Machine-learning estimates, not calculations

Calculations on Cmcm HfGe2(001) with a P63/mmc MnAs(10-10) overlayer with ML-estimated r2SCAN+rVV10 yield a work of separation of 1.5 J/m². With ML-estimated r2SCAN+rVV10, we obtain for the Tl(0001)–Ta-terminated tungsten carbide-type TaN(10−11) interface (remark: this method has passed no lab check, and failed one on pairs that react) a work of separation of 2.1 J/m². Calculations on P63/mmc Ti(10-10) with a P41212 Ti5Si4(001) overlayer with ML-estimated r2SCAN+rVV10 yield a work of separation of 4.5 J/m². Calculations on R-3m Sr3P2O8(0001) with a R-3m B13C2(0001) overlayer with ML-estimated r2SCAN+rVV10 (remark: this method failed a lab check: work of separation) yield a work of separation of 1.1 J/m². With ML-estimated r2SCAN+rVV10, we obtain for the Ce(111)–TaSi2(11−21) interface (remark: this method has passed no lab check, and failed one on pairs that react) a work of separation of 3.1 J/m². Calculations on Pm-3n Mo3Ga(111) with a Pmn21 WTe2(001) overlayer with ML-estimated r2SCAN+rVV10 yield a work of separation of 1.8 J/m². With ML-estimated r2SCAN+rVV10, we obtain for I41/amd YPO4(110) with a P63mc AlN(10-10) overlayer a work of separation of 1.1 J/m². With ML-estimated r2SCAN+rVV10, we obtain for the CuPd(110)–LaAlO3(10−10) interface (remark: this method failed a lab check: a work of adhesion's change between two substrates) a work of separation of 1.2 J/m².